{"compound": "tetragonal RuK₂BrCl₅", "space_group": "I4mm", "method": "ML-r²SCAN+rVV10", "hole effective mass [m₀]": 2.85}
{"compound": "orthorhombic AgPS", "space_group": "Pnma", "system": "Brᵢ center", "method": "an ML model of the study of a defect (r²SCAN, against HSE06's band edges)", "remark": "further charges may be stable", "defect formation enthalpy at mid-gap E_F under the growth conditions most favourable to the defect [eV]": 2.30}
{"compound": "gold(110)–α-In₂Se₃ monolayer (tetrahedral indium down) interface", "method": "ML-r²SCAN+rVV10", "rigid work of separation [J m⁻²]": 0.63}
{"compound": "monoclinic W₂SnBaO₈", "space_group": "P2₁", "method": "ML-r2SCAN", "optical dielectric constant calculated with r2SCAN": 4.06}